Formula & Functional & Rigid work of separation [J/m^2] \\
\hline
ML Bi₂Se₃ on a Pd(100) electrode & ML-r2SCAN+rVV10 & 2.35 \\